Surrogate-model predictions

{"formula": "Fddd TiSi2(001) on Pm-3m YMg(111)", "xc": "ML-r2SCAN+rVV10", "interfacial work of separation [J/m²]": 2.43}
{"formula": "FePt(001) [P4/mmm]/Nb2Se(100) [C2/m] interface", "xc": "ML-r2SCAN+rVV10", "interfacial work of separation [J/m²]": 3.42}
{"formula": "YbHg(110) [Pm-3m]/ScB2(10-11) [P6/mmm] interface", "xc": "ML-r2SCAN+rVV10", "interfacial work of separation [J/m²]": 2.21}
{"formula": "BaNbO3(100) [Pm-3m]/TaN(10-10) [P-6m2] interface", "xc": "ML-r2SCAN+rVV10", "interfacial work of separation [J/m²]": 2.28}
{"formula": "TiAlN2(110) [P4/mmm] [rock salt (100)]/BaMgF4(010) [Cmc2_1] interface", "xc": "ML-r2SCAN+rVV10", "remark": "this method failed a lab check: work of separation", "interfacial work of separation [J/m²]": 0.61}
{"formula": "I4/mcm Co2B(110) on I4/mcm CuAl2(110)", "xc": "ML-r2SCAN+rVV10", "interfacial work of separation [J/m²]": 4.05}
{"formula": "CuS(0001) [P6_3/mmc]/SrIn2O4(001) [Pnma] interface", "xc": "ML-r2SCAN+rVV10", "remark": "this method failed a lab check: work of separation", "interfacial work of separation [J/m²]": 0.97}
{"formula": "Fe(110) on SrF2(110) (fluorite structure)", "xc": "ML-r2SCAN+rVV10", "remark": "this method failed a lab check: a work of adhesion's change between two substrates", "interfacial work of separation [J/m²]": 0.63}
{"formula": "R-3m PtTe(0001) on I4/mcm Zr2Ni(110)", "xc": "ML-r2SCAN+rVV10", "interfacial work of separation [J/m²]": 2.4}
{"formula": "Fe(100) [Im-3m]/KNbO3(100) [Amm2] interface", "xc": "ML-r2SCAN+rVV10", "remark": "this method failed a lab check: work of separation", "interfacial work of separation [J/m²]": 0.04}
{"formula": "MgTa2O6(101) [P4_2/mnm]/AlF3(01-12) [R-3c] interface", "xc": "ML-r2SCAN+rVV10", "interfacial work of separation [J/m²]": 1.23}
{"formula": "Pt3Si(110) [C2/m]/ThN(111) [Fm-3m] interface", "xc": "ML-r2SCAN+rVV10", "interfacial work of separation [J/m²]": 4.57}
{"formula": "AgMg(110) on NbN(001) (rock salt structure)", "xc": "ML-r2SCAN+rVV10", "remark": "this method has passed no lab check, and failed one on pairs that react", "interfacial work of separation [J/m²]": 1.43}
{"formula": "Pd4S(110) [P-42_1c]/Rh(110) [Fm-3m] interface", "xc": "ML-r2SCAN+rVV10", "interfacial work of separation [J/m²]": 4.24}
{"formula": "Na(110)/HfSi2(101) (C49 structure) stack", "xc": "ML-r2SCAN+rVV10", "remark": "this method has passed no lab check, and failed one on pairs that react", "interfacial work of separation [J/m²]": 1.12}
{"formula": "TiTc(111) [Pm-3m]/SiGe(110) [F-43m] interface", "xc": "ML-r2SCAN+rVV10", "remark": "this method failed a lab check: work of separation", "interfacial work of separation [J/m²]": 4.15}
{"formula": "P42/mnm CrO2(101) on P21/c Pd7Se2(10-1)", "xc": "ML-r2SCAN+rVV10", "interfacial work of separation [J/m²]": 1.4}
{"formula": "TiO(20-1) [C2/m]/6H SiC(10-10) interface", "xc": "ML-r2SCAN+rVV10", "remark": "this method failed a lab check: work of separation", "interfacial work of separation [J/m²]": 3.15}
{"formula": "Fe(110)/LiF(001) (rock salt structure) stack", "xc": "ML-r2SCAN+rVV10", "remark": "this method failed a lab check: a work of adhesion's change between two substrates", "interfacial work of separation [J/m²]": 0.41}
{"formula": "TbAs(100) [Fm-3m]/TeO2(101) [P4_12_12] interface", "xc": "ML-r2SCAN+rVV10", "remark": "this method failed a lab check: work of separation", "interfacial work of separation [J/m²]": 1.23}
{"formula": "Bi2Ir2O7(111) [Fd-3m]/NbSb2(10-1) [C2/m] interface", "xc": "ML-r2SCAN+rVV10", "interfacial work of separation [J/m²]": 1.2}
{"formula": "CuCrO2(11-20) [R-3m]/BaTe2(112) [I4/mcm] interface", "xc": "ML-r2SCAN+rVV10", "interfacial work of separation [J/m²]": 0.86}
{"formula": "FePt(101) [P4/mmm]/InSe(0001) [P-6m2] interface", "xc": "ML-r2SCAN+rVV10", "remark": "this method failed a lab check: work of separation", "interfacial work of separation [J/m²]": 0.7}
{"formula": "Pd2B(010) [Pnnm]/Pd4S(100) [P-42_1c] interface", "xc": "ML-r2SCAN+rVV10", "interfacial work of separation [J/m²]": 3.18}
{"formula": "Ti3AlC2(0001) [P6_3/mmc]/Ti2C(111) [Fd-3m] interface", "xc": "ML-r2SCAN+rVV10", "interfacial work of separation [J/m²]": 5.3}
{"formula": "ScAlN2(010) [Pmc2_1] [wurtzite (10-10)]/Ca3SnO(110) [Pm-3m] interface", "xc": "ML-r2SCAN+rVV10", "interfacial work of separation [J/m²]": 1.44}
{"formula": "SrPd2(111) [Fd-3m]/SiS2(100) [Ibam] interface", "xc": "ML-r2SCAN+rVV10", "remark": "this method failed a lab check: work of separation", "interfacial work of separation [J/m²]": 0.8}
{"formula": "Cu3Au(111)/TaC(001) (rock salt structure) stack", "xc": "ML-r2SCAN+rVV10", "remark": "this method has passed no lab check, and failed one on pairs that react", "interfacial work of separation [J/m²]": 2.21}
{"formula": "Al2O3(0001) [R-3c]/RbHoS2(0001) [R-3m] interface", "xc": "ML-r2SCAN+rVV10", "interfacial work of separation [J/m²]": 0.47}
{"formula": "YNi2(100) [Fd-3m]/Pb(110) [Fm-3m] interface", "xc": "ML-r2SCAN+rVV10", "interfacial work of separation [J/m²]": 2.14}
{"formula": "VIr3(100) [Pm-3m]/SrBi2Ta2O9(100) [Cmc2_1] interface", "xc": "ML-r2SCAN+rVV10", "remark": "this method failed a lab check: work of separation", "interfacial work of separation [J/m²]": 3.68}
{"formula": "Mo(111) [Im-3m]/ZrTe(11-20) [P-6m2] interface", "xc": "ML-r2SCAN+rVV10", "interfacial work of separation [J/m²]": 2.84}